Machine-learning estimates, not calculations

crystal	method	remark	interfacial work of separation [J m⁻²]
NaCl(100) with a LaCuOSe(101) overlayer	ML-r2SCAN+rVV10	-	0.46
R3m InSe(0001) on Fm-3m GeTe(111)	ML-r2SCAN+rVV10	-	0.37
P63/mmc Os(10-10) on C2/m Nb6C5(021)	ML-r2SCAN+rVV10	-	4.18
Ti5Si3(10-10) with a TaN(10-11) (P-6m2) overlayer	ML-r2SCAN+rVV10	-	4.31
Os(0001) in contact with OsO2(101) (rutile type)	ML-r2SCAN+rVV10	this method has passed no lab check, and failed one on pairs that react	3.18
C2/m CoGe(001) on I4/mcm Cr5B3(001)	ML-r2SCAN+rVV10	-	5.04
R-3m Bi(0001) on Pm-3m ScAl3(100)	ML-r2SCAN+rVV10	-	0.82
Co2FeAl(100) with a Pt2Si3(0001) overlayer	ML-r2SCAN+rVV10	-	4.13
Imm2 Cu2GeTe3(101) on P63/mmc Mg(0001)	ML-r2SCAN+rVV10	-	1.04
V3B2(110) with a Ta2C(0001) overlayer	ML-r2SCAN+rVV10	-	5.94
F-43m AlAs(100) on I-4 ZnGa2Se4(100)	ML-r2SCAN+rVV10	-	1.42
monoclinic HfO2(10-1) with a TiTe2(0001) overlayer	ML-r2SCAN+rVV10	this method failed a lab check: work of separation	0.38
Ca3AsN(100) with a Ca3SiO(100) overlayer	ML-r2SCAN+rVV10	-	2.07
MgAu(111) with a LuPd(110) overlayer	ML-r2SCAN+rVV10	-	2.33
MnPd(110) with a CoSi2(111) overlayer	ML-r2SCAN+rVV10	-	3.21
Ru(10-10) with a MgAu(100) overlayer	ML-r2SCAN+rVV10	-	3.25
LaPt2(111) with a TiSi2(010) (Fddd) overlayer	ML-r2SCAN+rVV10	-	3.03
Nd(0001) with a PdHg(101) overlayer	ML-r2SCAN+rVV10	-	2.57
Pm-3m TiRe(100) on Pn-3m SiC2N4(100)	ML-r2SCAN+rVV10	this method failed a lab check: work of separation	2.17
FePt(100) with a HfB12(100) overlayer	ML-r2SCAN+rVV10	-	4.66
SrHfO3(010) with a SrMg(100) overlayer	ML-r2SCAN+rVV10	this method failed a lab check: work of separation	1.81
Cu2HgSiS4(110) with a Fe(110) overlayer	ML-r2SCAN+rVV10	this method failed a lab check: work of separation	1.85
Fm-3m LaTe(100) on P213 RhSi(110)	ML-r2SCAN+rVV10	-	1.86
LaOS(110) with a W2C(101) overlayer	ML-r2SCAN+rVV10	this method failed a lab check: work of separation	2.9
cubic CdS(110) with a LaInO3(100) overlayer	ML-r2SCAN+rVV10	-	1.11
RbLaS2(0001) with a CaMg2As2(0001) overlayer	ML-r2SCAN+rVV10	-	0.28
ScNiSb(110) with a ZrSi2(010) overlayer	ML-r2SCAN+rVV10	this method failed a lab check: work of separation	2.43
BaSiO3(001) with a PdTe(10-10) overlayer	ML-r2SCAN+rVV10	this method failed a lab check: work of separation	0.3
Cmcm SrSn(111) on Ccce AuSn4(010)	ML-r2SCAN+rVV10	-	1.04
Fd-3m Ge(111) on P63mc GaN(10-10)	ML-r2SCAN+rVV10	-	1.66
Pt(100) with a Sr2Nb5O9(001) overlayer	ML-r2SCAN+rVV10	-	2.37
ZnF2(110) with a SiC(110) (F-43m) overlayer	ML-r2SCAN+rVV10	-	2.27